Neural-network predictions for known or invented materials

Calculations on melt-quenched amorphous Nb$_2$O$_5$-Y$_2$O$_3$-SiO$_2$ (molar ratio 73.4:10.1:16.5) with ML-r2SCAN+rVV10 (remark: a learned potential made the glass) yield a density of 4.2 g/cm³.
Calculations on GdGaAgAt$_3$I$_4$ [I$\bar{4}$, no. 82] with ML-HSE yield a predicted band gap of 2.6 eV.